Calculated results with some random noise added

crystal, case, method, -1/-3 thermodynamic level (from VBM) [eV]
polar orthorhombic HfO2, C on O's site next to N on O's site, approximate HSE06, 3.7